Surrogate-model predictions

According to ML-estimated r²SCAN+rVV10, the SrTl(111)/Ni₃Ge(110) interface has a work of separation (WoS) of 2.48 J m-2.
According to ML-estimated r²SCAN+rVV10, I4/mmm Pt2Si(112) on Fm-3m Na2Se(111) (remark: this method failed a lab check: work of separation) has a work of separation (WoS) of 0.68 J m-2.
According to ML-estimated r²SCAN+rVV10, Pm-3m PrMg(110) on P4/mmm TiAl(101) has a work of separation (WoS) of 2.23 J m-2.
According to ML-estimated r²SCAN+rVV10, the VRh₃(111)/FeSe₂(010) interface (remark: this method failed a lab check: work of separation) has a work of separation (WoS) of 2.46 J m-2.